Output of a DFT surrogate for materials that may not exist (not first-principles results)

## ZrMn6Zn8Ga6Co5 (space group Imm2)
ML-DFT (r2SCAN) results
predicted VBM–CBM gap: 0.00 eV